Machine-learning estimates, not calculations

{"formula": "R-3m Ti5Al2C3(0001) on Fm-3m DyH2(111)", "xc": "ML-predicted r2SCAN+rVV10", "separation work [J/m2]": 2.35}